1. Cs₂AgPu₃O₁₂ (R3̄m): ML-r2SCAN+U in-plane (ab) electron effective mass 2.20 m₀
2. Tl₃Ba₂SnF₉ (P3̄m1): ML-r2SCAN meta-GGA in-plane (ab) electron effective mass 0.78 m₀
3. K₂CsVSe₄ (I4̄2m): ML-r2SCAN+rVV10 in-plane (ab) electron effective mass 1.61 m₀
4. Na₂₅LiCo₃C₂N₁₉ (P4/mmm): ML-r2SCAN meta-GGA in-plane (ab) electron effective mass 3.7 m₀